## Ta3Fe13Cu3SbIr (Pnma)
ML-DFT-r2SCAN results
current spin polarisation P: 39 %

## CrLa6Sb2 (P-62m, No. 189)
ML-r²SCAN+rVV10 results
current spin polarisation P: 5 %

## GeO12V6 (R-3, No. 148)
ML-r²SCAN+U results
current spin polarisation P: 99 %

## Cr3Fe16Si4Ge (I4/mcm)
ML-DFT-r2SCAN results
current spin polarisation P: 40 %

## Ni9MoZn2 (P4/mmm)
ML-DFT-r2SCAN results
current spin polarisation P: 5 %

## La2Ni9Fe (Cmmm)
ML-DFT-r2SCAN results
current spin polarisation P: 27 %

## BaNi3 (R-3m, No. 166)
ML-DFT-r2SCAN results
current spin polarisation P: 28 %

## Ni2Sb (P4/nmm)
ML-DFT-r2SCAN results
current spin polarisation P: 28 %

## Cu3Ni6Sc (P1, No. 1)
ML-DFT-r2SCAN results
current spin polarisation P: 37 %

## Al4Co5 (P63/mcm, No. 193)
ML-DFT-r2SCAN results
current spin polarisation P: 70 %

## ZnNiCrO4 (Imma)
ML-r²SCAN+U results
current spin polarisation P: 100 %

## CoRuZnSn (F-43m)
ML-DFT-r2SCAN results
current spin polarisation P: 18 %